Calculated results with some random noise added

Calculations on Ge on the Zr site paired with substitutional N on the O sublattice in monoclinic ZrO2 with approximate HSE06 yield a transition level above valence band (+4/+3) of 1.33 eV.
Calculations on a missing Si atom in alpha-quartz SiO2 in P3221 with approximate HSE06 (remark: the host may rearrange around v_Si(-2); v_Si(-3) may not be converged) yield a ε(-2/-3) − E_V of 5.77 eV.